According to ML-DFT (r2SCAN), hexagonal Gd2Si3O9(0001) (space group #176) (from the bulk band edges) has a VBM depth below vacuum of 4.1 eV.
According to ML-hybrid DFT (HSE06), the (10-11) surface of CaMg2N2 (space group P-3m1) (from the bulk band edges) has a VBM depth below vacuum of 3.4 eV.
According to ML-DFT (r2SCAN), monoclinic BaBiO2Br(110) (space group #3) (from the bulk band edges) has a VBM depth below vacuum of 5.3 eV.
At the ML-r2SCAN+U level, cubic CsMgCl3(221) (space group #221) (from the bulk band edges) shows a VBM depth below vacuum of 7.6 eV.